amorphous Sn77Ta23 oxide by ML-r2SCAN (remark: a learned potential made the glass) => total dielectric constant (electronic + ionic) 15.5
Hg2SnSiP4 [I-4], (110) surface by ML-r2SCAN => surface energy σ 0.68 J m⁻²